Predictions of a model fitted to DFT for materials that may not exist

Compound & Symmetry & Case & Theory & Remark & Result \\
\hline
Cu1 La1 Rh1 Zn1(110) & #95 & - & an ML model of the study of adsorption in HSE06 (starting from r²SCAN's structures) & - & adsorption energy of OH by HSE06 -1.48 eV \\
Ca1 F8 Hf1 Na2 & #82 & - & ML-r²SCAN & - & static permittivity 8.9 \\
discandium carbide (0001) on antimony telluride (0001) & - & - & ML-r²SCAN+rVV10 with HSE06 band edges & this method failed a lab check & electron barrier -0.36 eV \\
a-Co$_{0.65}$Hf$_{0.28}$Mg$_{0.03}$B$_{0.04}$ & - & - & ML-r²SCAN & a learned potential made the glass & formation energy -0.10 eV/atom \\
In & #225 & dilute limit of Pd doping & ML-r²SCAN & - & heat of solution from its element -0.55 eV \\
melt-quenched amorphous silicon lithium oxynitride (Li/(Si+Li) = 0.42, N/(N+O) = 0.24) & - & - & ML-r²SCAN & a learned potential made the glass & static dielectric constant 6.65 \\
Ag1 Mg8 Sc2(110) & #123 & - & ML-r²SCAN & - & work function 3.63 eV \\
Cr1 La1 Li1 O5 & #8 & - & ML-GGA-PBEsol & - & bulk modulus 60 GPa \\
LiMgAsO4 & Pc & - & ML-HSE & - & estimated band gap 5.86 eV \\
Fm-3m Pt(100) on Pnma Pt2C3(100) & - & - & ML-r²SCAN+rVV10 & this method failed a lab check & work of separation 4.01 J/m² \\
In1 Pd5 Sr4 & #123 & - & ML-r²SCAN & - & estimated band gap 0.00 eV \\
Au1 F3 Tl2 & #12 & - & ML-r²SCAN & - & energy of formation -1.53 eV per atom \\
Al3 Cu1 Rh2(100) & #65 & - & an ML model of the study of adsorption in HSE06+D4 (starting from r²SCAN's structures) & - & adsorption energy of O by HSE06+D4 -1.03 eV \\
C1 In2 Ta2(0001) & #194 & - & ML-r²SCAN+rVV10 & - & work function 4.13 eV \\
germanium(111)/Zr$_2$Rh interface & - & - & ML-r²SCAN with HSE06 band edges & this method failed a lab check & electron barrier 0.46 eV \\
a-Cu$_{0.61}$Zr$_{0.13}$Si$_{0.26}$ & - & - & ML-r²SCAN & a learned potential made the glass; the modulus is about 15% above a fully relaxed glass's & Young's modulus 118 GPa \\